{"formula": "CaInF5", "sg": "R3, No. 146", "xc": "ML-HSE06, on the structure from r2SCAN+U", "electronic part of the relative permittivity (εel)": 1.9}
{"formula": "ZnSnF4", "sg": "P-1", "xc": "ML-hybrid DFT (HSE06)", "electronic part of the relative permittivity (εel)": 3.1}
{"formula": "CeHTe", "sg": "P63/mmc, No. 194", "xc": "ML-hybrid DFT (HSE06)", "electronic part of the relative permittivity (εel)": 8}
{"formula": "InSi2P", "sg": "Pmn21, No. 31", "xc": "ML-DFT (r2SCAN)", "electronic part of the relative permittivity (εel)": 11}
{"formula": "NiPSe3 (nickel phosphorus triselenide)", "sg": "C2/m, No. 12", "xc": "ML-hybrid DFT (HSE06)", "electronic part of the relative permittivity (εel)": 8}
{"formula": "MgBe2Te3", "sg": "Cmc21, No. 36", "xc": "ML-DFT (r2SCAN)", "high-frequency dielectric constant ε∞ (r2SCAN)": 6.2}
{"formula": "BaBON", "sg": "P21/c, No. 14", "xc": "ML-DFT (r2SCAN)", "high-frequency dielectric constant ε∞ (r2SCAN)": 3.7}
{"formula": "Ca3TiO5", "sg": "I4/mcm, No. 140", "xc": "ML-DFT (r2SCAN)", "high-frequency dielectric constant ε∞ (r2SCAN)": 3.7}
{"formula": "Zr3NpPaTa3O16", "sg": "Cm, No. 8", "xc": "ML-DFT (r2SCAN)", "electronic part of the relative permittivity (εel)": 6.9}
{"formula": "LaLuTe3", "sg": "P-6, No. 174", "xc": "ML-DFT (r2SCAN)", "electronic part of the relative permittivity (εel)": 10}
{"formula": "CaHfF6", "sg": "Cmme, No. 67", "xc": "ML-DFT (r2SCAN)", "electronic part of the relative permittivity (εel)": 2.3}
{"formula": "Ga6HgTe8S2", "sg": "P-1, No. 2", "xc": "ML-DFT (r2SCAN)", "high-frequency dielectric constant ε∞ (r2SCAN)": 8}
{"formula": "Ca2BiPaO6", "sg": "R3, No. 146", "xc": "ML-hybrid DFT (HSE06)", "electronic part of the relative permittivity (εel)": 4.2}
{"formula": "SrBiYO5", "sg": "P-1", "xc": "ML-hybrid DFT (HSE06)", "electronic part of the relative permittivity (εel)": 4.0}
{"formula": "ScCuS2", "sg": "P63/mmc, No. 194", "xc": "ML-hybrid DFT (HSE06)", "electronic part of the relative permittivity (εel)": 7.0}
{"formula": "Li3SnF6", "sg": "R-3, No. 148", "xc": "ML-DFT (r2SCAN)", "electronic part of the relative permittivity (εel)": 2.3}
{"formula": "La2GeBr2", "sg": "P-3m1, No. 164", "xc": "ML-r2SCAN and r2SCAN+rVV10", "electronic part of the relative permittivity (εel)": 10}
{"formula": "SrCuLaSe3", "sg": "P21/m, No. 11", "xc": "ML-r2SCAN and r2SCAN+rVV10", "electronic part of the relative permittivity (εel)": 6.5}
{"formula": "C13H13ClN2O2", "sg": "P21, No. 4", "xc": "ML-hybrid DFT (HSE06)", "electronic part of the relative permittivity (εel)": 2.8}
{"formula": "Bi2SiTeO8", "sg": "C2/c, No. 15", "xc": "ML-hybrid DFT (HSE06)", "electronic part of the relative permittivity (εel)": 4.6}
{"formula": "Tl2SeCl4", "sg": "I4/mmm, No. 139", "xc": "ML-HSEsol", "electronic part of the relative permittivity (εel)": 4.0}
{"formula": "Sr3Cd3SiS3O5", "sg": "P-1", "xc": "ML-hybrid DFT (HSE06)", "electronic part of the relative permittivity (εel)": 4.0}
{"formula": "Ca2TiO4", "sg": "P4122, No. 91", "xc": "ML-hybrid DFT (HSE06)", "electronic part of the relative permittivity (εel)": 3.6}
{"formula": "Be3CdSe4", "sg": "P-43m, No. 215", "xc": "ML-hybrid DFT (HSE06)", "electronic part of the relative permittivity (εel)": 5.7}
{"formula": "K3PdF5", "sg": "P4/mbm, No. 127", "xc": "ML-hybrid DFT (HSE06)", "electronic part of the relative permittivity (εel)": 2.1}
{"formula": "KPbScCl6", "sg": "P-31c, No. 163", "xc": "ML-DFT (r2SCAN)", "high-frequency dielectric constant ε∞ (r2SCAN)": 3.0}
{"formula": "Ba2Ti4BeO11", "sg": "R-3c", "xc": "ML-DFT (r2SCAN)", "high-frequency dielectric constant ε∞ (r2SCAN)": 5.1}
{"formula": "RbMgP", "sg": "P4/nmm, No. 129", "xc": "ML-hybrid DFT (HSE06)", "electronic part of the relative permittivity (εel)": 5.4}
{"formula": "Zn3AlP3", "sg": "Cmce, No. 64", "xc": "ML-DFT (r2SCAN)", "high-frequency dielectric constant ε∞ (r2SCAN)": 11}
{"formula": "Rb2Ca2H7", "sg": "P-1, No. 2", "xc": "ML-hybrid DFT (HSE06)", "electronic part of the relative permittivity (εel)": 3.1}
{"formula": "johannsenite (CaMnSi2O6)", "xc": "ML-r2SCAN+U and HSE06", "electronic part of the relative permittivity (εel)": 2.9}
{"formula": "KSr(CO3)F (potassium strontium carbonate fluoride)", "sg": "P-6c2, No. 188", "xc": "ML-DFT (r2SCAN)", "high-frequency dielectric constant ε∞ (r2SCAN)": 2.3}